| crystal | symmetry | case | theory | remark | result |
|---|---|---|---|---|---|
| film of Ir(111) on YF3(111) | - | - | ML-r2SCAN+rVV10 with HSE06 band edges | - | n-SBH 4.87 eV |
| ZnZrN2 | P3m1 | - | ML-r2SCAN | - | bulk modulus B0 194 GPa |
| film of Pt3Sn(111) on Sc2O3(110) | - | - | ML-r2SCAN+rVV10 with HSE06 band edges | - | n-SBH 2.87 eV |
| WSe2 (tungsten diselenide) | P63/mmc | V_W, growth conditions giving the lowest defect formation energy | ML-r2SCAN+rVV10 with HSE06 band edges | further charges may be stable | energy of defect formation with the Fermi level at the gap centre 3.37 eV |